# Predictions of a model fitted to DFT for possibly hypothetical materials

When a film of Au (001) on AlF3 (10−10) (rhombohedral trifluoride type) is calculated with ML-r2SCAN+rVV10 with HSE06 band edges, the n-type SBH is 2.76 eV.
When the C3 Ta2 V2 (021) surface [C2/m] is calculated with ML-DFT-r2SCAN, the surface energy σ is 2.46 J/m2.
When the In0.1875Ga0.8125As0.75P0.25/In0.4375Al0.25Ga0.3125P interface, pseudomorphic on AlP(001) is calculated with ML-HSE06 with spin–orbit coupling (remark: this method failed a lab check), the valence-band edge of In0.1875Ga0.8125As0.75P0.25 above that of In0.4375Al0.25Ga0.3125P is 0.62 eV.
We ran an ML model of a learned potential on Si–Al–Sr–Ti–O–N glass (20.9 at.% Si, 10.2 at.% Al, 7.8 at.% Sr, 2 at.% Ti, 39 at.% O and 20.1 at.% N) and found that its mass density is 3.16 g/cm³.
We ran ML-DFT-r2SCAN on the Tm_Ir + Ir_Tm antisite pair in B4 Ir4 Tm1 [P42/n] (charge: 0) and found that its defect formation energy E_form of a closely spaced antisite pair is 4.42 eV.
We ran an ML model of the study of a defect (r2SCAN, against HSE06's band edges) on Pb on Bi's site in Bi3ScO6 [R-3] (remark: further charges may be stable) and found that its energy of formation of the defect with the Fermi energy at the gap centre, in the growth limit that favours it is -0.12 eV.
When the BaTi0.5Ge0.5O3/La0.5Y0.5ScO3 interface, pseudomorphic on CaZr0.5Ge0.5O3(001) is calculated with an ML model of a dielectric-dependent hybrid with spin–orbit coupling (remark: this method failed a lab check), the valence-band edge of BaTi0.5Ge0.5O3 above that of La0.5Y0.5ScO3 is -0.11 eV.
When Pt3 Rh1 Sb4 [P2/m] is calculated with ML-DFT-r2SCAN, the formation energy is -0.47 eV/atom.
When Ga7 Ir14 Pd2 Sn4 Zn1 [P3121] is calculated with ML-DFT-r2SCAN, the estimated band gap is 0.00 eV.
When Ti3Cu4 on AlGaN2(0001) is calculated with ML-r2SCAN with HSE06 band edges (remark: this method failed a lab check), the n-type SBH is 1.19 eV.
When Ba3 S2 Se1 [P-3m1] is calculated with ML-r2SCAN+rVV10, the electron band mass is 0.44 m0.
We ran ML-DFT-r2SCAN on Be1 Ca1 F12 Pt1 Zr1 [I-4m2] and found that its hole effective mass is 12.3 m0.
When F24 Mg4 Mo2 Rb2 W1 [C2/m] is calculated with ML-r2SCAN+U, the hole effective mass is 27.0 m0.
When the C1 N2 Si3 Ti6 (0001) surface [R-3m] is calculated with ML-DFT-r2SCAN, the vacuum work function is 4.89 eV.
When Ge1 Ru2 Ti2 [R-3m] is calculated with ML-DFT-r2SCAN, the ρ(300 K) is 35.7 μΩ·cm.
We ran ML-DFT-r2SCAN on a film of MoB on GaSb (001) and found that its interface energy E_int is 1.69 J/m2.